Task: estimate the ML-r2SCAN+rVV10 result for hexagonal AuSn (10-11)/zircon-type ZrSiO4 (110) (remark: this method failed a lab check).
Answer: work of separation (WoS) 0.49 J/m2

Task: estimate the ML-r²SCAN result for amorphous Al0.43La0.3Hf0.27O1.129N0.337 (remark: a learned potential made the glass).
Answer: dielectric constant κ (static) 17.6

Task: estimate the ML-r2SCAN+rVV10 result for Bi2Be3Cl12 (101) [Amm2].
Answer: valence band maximum below the vacuum level 7.80 eV

Q: What does ML-r2SCAN+rVV10 with HSE06 band edges give for Fd-3m MgIn2S4(100) on Fd-3m Ge(110), fit 3?
A: The band offset VBM(film) − VBM(substrate) is -2.31 eV.

Q: What does ML-RPBE give for Cr3Co5N4 (110) [P-43m]?
A: The E_ads(C) from RPBE is 1.72 eV.

Q: What does ML-r²SCAN give for NiSi35C36 [P3m1]?
A: The predicted E_gap is 0.10 eV.

Task: estimate the ML-r²SCAN result for La2RhCu3Ge4 (114) [P-4m2].
Answer: surface energy γ 1.13 J/m2

Task: estimate the ML-r2SCAN+rVV10 result for Ca6Pb2NCl [Fm-3m].
Answer: G 37.4 GPa

Q: What does ML-r2SCAN+rVV10 with HSE06 band edges give for Cu(111) on TiO2(101) (anatase structure)?
A: The electron Schottky barrier is 0.15 eV.

Q: What does an ML model of a dielectric-dependent hybrid + spin-orbit coupling give for the interface of LaAlxSc1−xO3 (x = 0.75) with La0.5Y0.5Ga0.25Sc0.75O3, strained to KTaO3 (001) (remark: this method failed a lab check)?
A: The band offset VBM(first layer) − VBM(second layer) is 0.04 eV.

Task: estimate the ML-r²SCAN result for Sc2Nb3In (102) [P4/mmm].
Answer: work function φ 3.77 eV

Task: estimate the ML-r2SCAN+rVV10 result for monolayer PtTe2 on ZrSiSe.
Answer: ideal work of separation (unrelaxed) 0.32 J/m2